Crystal	Symmetry	System	Functional	Remark	Result
film of NbRh$_{3}$ on H-terminated diamond (110)	-	-	ML-r²SCAN with HSE06 band edges	this method failed a lab check	electron injection barrier 4.75 eV
SeTe$_{3}$Zn$_{4}$	Pa-3	(110) slab, from the bulk band edges	ML-HSE06	-	VBM depth below vacuum 5.72 eV
CuGaMgSe$_{3}$	Cc	(101) slab	ML-r²SCAN+rVV10	-	VBM depth below vacuum 5.27 eV
amorphous N56H19Ge25 at 1.892 g/cm³	-	-	ML-r2SCAN	a learned potential made the glass	static relative permittivity 6.51
Mg (0001) [P6$_{3}$/mmc] on top of AlF$_{3}$ (11-20) [R-3c]	-	-	ML-r²SCAN+rVV10 with HSE06 band edges	this method failed a lab check	electron injection barrier 2.12 eV
β-Al$_{1.25}$In$_{0.5}$Ga$_{0.25}$O$_{3}$/β-In$_{0.25}$Ga$_{1.75}$O$_{3}$ (substrate: β-Ga$_{2}$O$_{3}$(010))	-	-	an ML model of a dielectric-dependent hybrid with spin–orbit coupling	this method failed a lab check	valence-band edge of β-Al$_{1.25}$In$_{0.5}$Ga$_{0.25}$O$_{3}$ above that of β-In$_{0.25}$Ga$_{1.75}$O$_{3}$ -0.11 eV
F$_{7}$MoNa$_{3}$S$_{5}$Zn$_{2}$	R3	-	ML-r2SCAN	without LO-TO splitting	highest phonon wavenumber at q = 0 (without LO–TO splitting) 603 1/cm
Sn (101)/1L-PtSe$_{2}$ contact	-	-	ML-r²SCAN+rVV10 with HSE06 band edges	this method failed a lab check	electron injection barrier 0.73 eV
Pd (110)/1L-SnO contact	-	-	ML-r²SCAN+rVV10 with HSE06 band edges	this method failed a lab check	electron injection barrier 2.19 eV
Cs3Ag2ScF8	P-3m1	-	ML-HSE06	-	estimated E$_{gap}$ 5.01 eV
Sc$_{2}$Si$_{2}$Tc	P4/mbm	(100) slab	ML-r²SCAN+rVV10	-	surface energy γ 2.29 J m-2
AlIrRuTi	F-43m	-	ML-r2SCAN	without LO-TO splitting	highest phonon wavenumber at q = 0 (without LO–TO splitting) 318 1/cm
Cl$_{6}$MgNaRb$_{3}$	R-3c	-	ML-r²SCAN+rVV10	-	shear modulus 12.8 GPa
C$_{2}$O$_{6}$Th	C2/c	at 300 K	ML-r2SCAN	-	κ$_{L}$ (isotopically pure) 2.47 W/(m K)
Ag$_{2}$S$_{6}$TaV$_{2}$	P-1	(001) slab	ML-RPBE	-	hydrogen adsorption energy calculated with the RPBE functional 0.38 eV
Ge with an amorphous Ca$_{0.6}$Hf$_{0.4}$O$_{1.4}$ overlayer	-	-	ML-r²SCAN with hybrid band edges	a learned potential made the glass; this method failed a lab check	conduction-band edge of Ca$_{0.6}$Hf$_{0.4}$O$_{1.4}$ above that of Ge 2.65 eV